Estimates, from a fitted model

Each compound, then its ML-estimated lattice thermal conductivity [W/(m K)]
BaBe2Sb2 | 4.69
RbBaPSe4 | 0.52
Ca3Ni8P14 | 6.2
Li2CuBi | 1.74
Ca3Mn6Al2In2Sb10 | 1.39
GaCoS | 12.1
NbGeRh2 | 3.88
Zn2SnHgSe4 | 0.95
YbCa2Bi2 | 1.85
In2SnTe4 | 0.63
InTe3Pb | 0.62
Eu2BeAs2 | 1.76
CuIn0.96Ga0.04Te2 | 4.19
K11Al6P9 | 1.79
LiV3(BiO3)4 | 1.43
EuMnAs2 | 2.75
Sn1.01Te0.85S0.15 | 1.20
BaYbAl3 (space group Cmce, #64) | 2.99
MgTi(NiTe)2 | 3.17
Al0.89Ga0.11As | 32.4
Na2AgP | 1.29
S2TeI | 1.21
Cu1.08Mn0.279Fe0.651O0.99 | 4.69
Pr0.9Fe4Sb11.95As0.05 (space group Im-3, #204) | 1.27
ErFeSb | 3.72
PbS0.5O0.5 | 1.87
GeCr3BTe7 (space group P-3m1) | 1.49
Ti4AlS8 | 3.45
Cs4SnS4 | 0.475
KAs0.9P0.1O2 | 0.93
TbCuSi2 | 5.5
ZnAgAs | 0.99